Approximate values from a learned model for real and hypothetical materials (not first-principles results)

| crystal | space group | case | theory | defect formation energy [eV] |
|---|---|---|---|---|
| ScSbSe3 | Pnma | neutral antimony vacancy (VSb), Sb-rich | ML-r2SCAN+rVV10 | 2.49 |